Rough figures, taken from calculations and perturbed at random

Q: What does approximate DFT-HSE06 give for N in an interstitial position paired with H in an interstitial position in m-HfO2 (remark: H_i–N_i can rearrange into a lower defect; N_i can rearrange into a lower defect)?
A: The pair binding energy ((H_i–N_i)^4+ from H_i^+ + N_i^3+, energy released on pairing) is -0.38 eV.

Q: What does approximate DFT-HSE06 give for Na on the Mg site paired with Al on the Mg site in rocksalt MgO?
A: The pair binding energy ((Al_Mg–Na_Mg)^0 from Al_Mg^+ + Na_Mg^-, energy released on pairing) is 0.87 eV.

Task: estimate the approximate DFT-HSE06 result for a vacant N site paired with Li on the Ga site in wurtzite GaN.
Answer: pair binding energy ((Li_Ga–Vac_N)^+ from Li_Ga^0 + Vac_N^+, energy released on pairing) 3.12 eV

Q: What does approximate DFT-HSE06 give for As on Si's site next to Ga on Si's site in 4H-SiC [P63mc]?
A: The pair binding energy (neutral pair from neutral constituents, energy released on pairing) is 2.87 eV.

Task: estimate the approximate DFT-HSE06 result for O in an interstitial position paired with Mg on the Si site in β-Si3N4 (remark: Mg_Si–O_i can rearrange into a lower defect).
Answer: pair binding energy ((Mg_Si–O_i)^- from Mg_Si^- + O_i^0, energy released on pairing) 1.19 eV

Q: What does approximate DFT-HSE06 give for H in an interstitial position paired with Na on the Sn site in α-SnO [P4/nmm, #129]?
A: The pair binding energy (E_F at midgap, energy released on pairing) is 0.81 eV.

Q: What does approximate DFT-HSE06 give for a vacant In site paired with Si on the Ga site in Ga1 In1 O4 Zn1 [P2/m, #10] (alloy with ordered site occupancy) (remark: Si_Ga–v_In(0) can rearrange into a lower defect; Si_Ga–v_In can rearrange into a lower defect; the host may rearrange around v_In(0))?
A: The pair binding energy (neutral pair from neutral constituents, energy released on pairing) is 1.65 eV.

Q: What does approximate DFT-HSE06 give for B on N's site next to Mg on B's site in h-BN [P63/mmc]?
A: The pair binding energy (neutral pair from neutral constituents, energy released on pairing) is 3.17 eV.

Task: estimate the approximate DFT-HSE06 result for H in an interstitial position paired with Ta on the W site in 2H-WSe2 [P63/mmc, #194].
Answer: pair binding energy (neutral pair from neutral constituents, energy released on pairing) 1.35 eV

Q: What does approximate DFT-HSE06 give for N on the O site paired with Al on the Si site in quartz (SiO2) [P3221, #154] (remark: the host may rearrange around Al_Si–N_O(+2))?
A: The pair binding energy (E_F at the VBM, energy released on pairing) is 2.11 eV.

Task: estimate the approximate DFT-HSE06 result for Si on the In site paired with Mo on the In site in cubic In2O3.
Answer: pair binding energy (E_F at the CBM, energy released on pairing) -0.2 eV

Task: estimate the approximate DFT-HSE06 result for Al on Si's site next to La on Hf's site in HfSiO4 [I41/amd] (remark: Al_Si–La_Hf can rearrange into a lower defect).
Answer: pair binding energy ((Al_Si–La_Hf)^+ from Al_Si^0 + La_Hf^+, energy released on pairing) -0.28 eV

Task: estimate the approximate DFT-HSE06 result for O in an interstitial position paired with Ga on the Si site in zincblende SiGe (alloy with ordered site occupancy).
Answer: pair binding energy ((Ga_Si–O_i)^- from Ga_Si^- + O_i^0, energy released on pairing) -0.09 eV

Q: What does approximate DFT-HSE06 give for Si on the Ga site paired with Mg on the Ga site in monoclinic Ga2O3?
A: The pair binding energy (E_F at the CBM, energy released on pairing) is 0.48 eV.

Q: What does approximate DFT-HSE06 give for H in an interstitial position paired with H in an interstitial position in cassiterite (SnO2)?
A: The pair binding energy ((H_i–H_i)^2+ from H_i^+ + H_i^+, energy released on pairing) is -0.3 eV.

Task: estimate the approximate DFT-HSE06 result for In on Ge's site next to Sb on Ge's site in diamond-cubic Ge [Fd-3m].
Answer: pair binding energy (neutral pair from neutral constituents, energy released on pairing) 1.07 eV

Q: What does approximate DFT-HSE06 give for Ge on Si's site next to interstitial Cu in diamond cubic Si [Fd-3m]?
A: The pair binding energy ((Ge_Si–Cu_i)^0 from Ge_Si^0 + Cu_i^0, energy released on pairing) is -0.54 eV.

Q: What does approximate DFT-HSE06 give for Cd on In's site next to Sn on In's site in zinc-blende InP [F-43m]?
A: The pair binding energy (neutral pair from neutral constituents, energy released on pairing) is 1.64 eV.

Task: estimate the approximate DFT-HSE06 result for Ti on the Mo site paired with Cl on the S site in 2H-MoS2.
Answer: pair binding energy ((Cl_S–Ti_Mo)^0 from Cl_S^+ + Ti_Mo^-, energy released on pairing) 0.66 eV

Task: estimate the approximate DFT-HSE06 result for S on As's site next to Se on As's site in zinc-blende GaAs [F-43m] (remark: the host may rearrange around S_As–Se_As(0)).
Answer: pair binding energy (neutral pair from neutral constituents, energy released on pairing) -0.05 eV

Task: estimate the approximate DFT-HSE06 result for Na on the Cd site paired with In on the Cd site in zincblende CdTe [F-43m, #216].
Answer: pair binding energy (E_F at the VBM, energy released on pairing) -0.04 eV

Task: estimate the approximate DFT-HSE06 result for Mg on Ga's site next to S on P's site in zinc-blende GaP [F-43m].
Answer: pair binding energy (neutral pair from neutral constituents, energy released on pairing) 3.06 eV

Q: What does approximate DFT-HSE06 give for H in an interstitial position paired with Si on the Al site in rhombohedral LaAlO3 [R-3c, #167]?
A: The pair binding energy (neutral pair from neutral constituents, energy released on pairing) is 2.2 eV.

Task: estimate the approximate DFT-HSE06 result for Si on the Sc site paired with Mg on the Sc site in cubic Sc2O3 (remark: the host may rearrange around Mg_Sc(+1)).
Answer: pair binding energy ((Mg_Sc–Si_Sc)^2+ from Mg_Sc^+ + Si_Sc^+, energy released on pairing) 0.8 eV